Machine-learning estimates, not calculations

Compound & Symmetry & Case & Theory & Remark & Result \\
\hline
monoclinic HfO2 & - & 1NN complex of the V_Hf defect with Na at an interstitial site & estimated HSE06 & shallow levels aren't counted & transition level above valence band (0/-1) 1.54 eV \\
monoclinic ZrO2 & P21/c & Zr interstitial beside Re substituting for Zr & estimated HSE06 & shallow levels aren't counted & +2/+1 ionization level above the VBM 3.83 eV \\
beta-Ga2O3 & C2/m & C on the O site next to an extra, interstitial F atom & ML-HSE06 & shallow levels aren't counted & thermodynamic charge transition level (0/-1) from the valence band 2.83 eV \\
diamond & - & Y in place of one C atom beside As at a C site & surrogate HSE06 & shallow levels aren't counted & +2/+1 level relative to the VBM 1.34 eV \\
zinc-blende GaP & F-43m & niobium replacing a gallium atom next to silicon in place of one gallium atom & surrogate HSE06 & shallow levels aren't counted & location of ε(+1/0) above the valence band edge 1.79 eV \\
anatase TiO2 & - & extra Na atom between lattice sites and interstitial Ti on neighbouring sites & ML-HSE06 & shallow levels aren't counted & (+4/+3) level measured from the valence band maximum 3.25 eV \\
wurtzite BeO & P63mc & W-on-Be substitution adjacent to interstitial H & ML-HSE06 & shallow levels aren't counted & (-1/-2) level measured from the valence band maximum 8.55 eV \\
ceria (CeO2) & Fm-3m & Li substituting for Ce next to the F-on-O substitution & surrogate HSE06 & shallow levels aren't counted & +2/+1 charge-state transition energy above the VBM 0.71 eV \\
wurtzite ZnO & - & Cu-on-Zn substitution in the first coordination shell of the C-on-O substitution & estimated HSE06 & shallow levels aren't counted & energy of the +3/+2 transition above the valence band top 0.53 eV \\
zinc-blende GaAs & F-43m & F on the As sublattice and Fe on the Ga sublattice side by side & ML-HSE06 & shallow levels aren't counted & +1/-1 charge-state transition energy above the VBM 1.04 eV \\
4H-SiC & - & K_i interstitial beside substitutional O on the C sublattice & ML-estimated HSE06 & shallow levels aren't counted & transition level above valence band (+2/+1) 1.42 eV \\
sinoite (Si2N2O) & - & Mg_Si-N_O complex & estimated HSE06 & shallow levels aren't counted & ε(0/-1) above the valence band maximum 1.95 eV \\
zinc-blende ZnTe & - & nearest-neighbor pair of a vacancy on the Zn site and substitutional Be on the Zn sublattice & estimated HSE06 & shallow levels aren't counted & transition level above valence band (-1/-2) 0.56 eV \\
wurtzite GaN & P63mc & interstitial Li atom immediately neighbouring the N_i defect & ML-predicted HSE06 & shallow levels aren't counted & transition level above valence band (+2/+1) 1.11 eV \\
rutile SnO2 & P42/mnm & Al_Sn-Li_i pair & ML-estimated HSE06 & shallow levels aren't counted & +1/0 ionization level above the VBM 0.35 eV \\
zinc-blende SiGe & - & complex of an Y_Si substitution and a Mn atom at an interstitial site, an ordered alloy & ML-predicted HSE06 & shallow levels aren't counted & position of the +1/0 level above the VBM 0.55 eV \\
crystalline InGaZnO4, with Ga and Zn ordered in rows & - & V_Zn defect and O at an interstitial site on neighbouring sites & estimated HSE06 & shallow levels aren't counted & transition level above valence band (-1/-2) 2.01 eV \\
bixbyite In2O3 & - & C on In's site next to S on O's site & surrogate HSE06 & shallow levels aren't counted & location of ε(+7/+5) above the valence band edge 0.35 eV \\
fluorite CaF2 & - & Sb_Ca-W_Ca complex & surrogate HSE06 & shallow levels aren't counted & transition level above valence band (-1/-2) 8.26 eV \\
zinc-blende CdTe & F-43m & P on the Te sublattice immediately neighbouring a single S atom replacing Te & estimated HSE06 & shallow levels aren't counted & transition level above valence band (+1/-1) 0.2 eV \\
hexagonal La2O3 & - & B-on-La substitution and a single B atom replacing La side by side & ML-HSE06 & shallow levels aren't counted & 0/-2 charge-state transition energy above the VBM 4.35 eV \\
zircon, ZrSiO4 & - & complex of carbon replacing an oxygen atom and a vacancy on the silicon site & ML-HSE06 & shallow levels aren't counted & +6/+5 ionization level above the VBM 0.1 eV \\
beta-Si3N4 & - & substitutional Sn on the Si site paired with the Sb-on-Si substitution at nearest-neighbour distance & ML-predicted HSE06 & shallow levels aren't counted & +1/-1 level relative to the VBM 3.41 eV \\
wurtzite AlN & - & Ga at a site normally held by Al next to C substituting for Al & surrogate HSE06 & shallow levels aren't counted & (-1/-3) level measured from the valence band maximum 5 eV \\
litharge-type SnO & - & substitutional Si on the O site directly beside interstitial H & estimated HSE06 & shallow levels aren't counted & transition level above valence band (+5/+1) 0.03 eV \\
germanium & - & Zn atom occupying a Ge site beside Zn replacing a Ge atom & ML-estimated HSE06 & shallow levels aren't counted & -3/-4 level, VBM-referenced 0.7 eV \\
bulk 2H-MoS2 & - & Sb on the Mo sublattice paired with C substituting for S at nearest-neighbour distance & surrogate HSE06 & shallow levels aren't counted & energy of the -1/-2 transition above the valence band top 1.27 eV \\
alpha-Al2O3 & R-3c & Fe on Al's site next to P on Al's site & ML-estimated HSE06 & shallow levels aren't counted & -4/-5 level relative to the VBM 7.73 eV \\
alpha-quartz SiO2 & - & nearest-neighbor pair of Sr on the Si site and a P_Si substitution & surrogate HSE06 & shallow levels aren't counted & transition level above valence band (0/-1) 2.46 eV \\
h-BN & - & La in place of one B atom next to an extra, interstitial K atom & surrogate HSE06 & shallow levels aren't counted & thermodynamic +3/+2 level above the valence band 0.06 eV \\
silicon & - & Pt on the Si sublattice directly beside Mn at an interstitial site & ML-predicted HSE06 & shallow levels aren't counted & +1/0 charge-state transition energy above the VBM 0.67 eV \\
bulk 2H-WS2 & - & 1NN complex of a single Se atom replacing S with Mg at a site normally held by W & surrogate HSE06 & shallow levels aren't counted & transition level above valence band (-2/-3) 1.05 eV \\